Estimated by a model fitted to DFT

ML-estimated HSE06 hybrid DFT predicts that a lithium interstitial complexed with a lithium interstitial in m-hafnium oxide has an association energy (isolated defects minus complex) for (Li(i)–Li(i))^2+ formed from Li(i)^+ + Li(i)^+ of -0.1 eV.